## β-Al$_{0.25}$In$_{0.25}$Ga$_{1.5}$O$_{3}$–β-(In$_{0.125}$Ga$_{0.875}$)$_{2}$O$_{3}$ heterointerface on a (010) β-Al$_{0.25}$Ga$_{1.75}$O$_{3}$ substrate
an ML model of a dielectric-dependent hybrid with spin–orbit coupling results
remark: this method failed a lab check
electron barrier from the first layer into the second: -0.23 eV

## CaLu$_{2}$O$_{4}$ (calcium lutetium oxide) in Pnma, #62, $\mathrm{Ca_{i}}$, defect formation energy minimized over growth conditions
ML-r2SCAN with HSE06 band edges results
remark: further charges may be stable
formation energy with Fermi level in mid gap: 2.46 eV

## C$_{12}$H$_{12}$N$_{2}$S$_{2}$ in P2$_{1}$, #4
ML-r2SCAN+rVV10 results
electron effective mass: 4.3 electron masses

## amorphous As$_{0.47}$Te$_{0.35}$Se$_{0.18}$
ML-r2SCAN with HSE06's shift results
remark: a learned potential made the glass; this method failed a lab check
estimated Tauc gap: 0.87 eV

## MnSn3La4 in Cmmm, (201) surface
ML-r2SCAN+rVV10 results
surface energy: 0.95 J/m²

## Ti$_{3}$SiN in Cmcm, #63, $\mathrm{Va_{N}}^{0}$, N-rich growth conditions
ML-r2SCAN results
formation energy: 4.74 eV

## BaRh electrode on ZrO$_{2}$
ML-r2SCAN results
remark: a learned potential made the glass
unrelaxed work of separation: 2.28 J/m²

## dipotassium diselenide in I4/mcm, #140
ML-r2SCAN results
electronic permittivity by r2SCAN: 3.75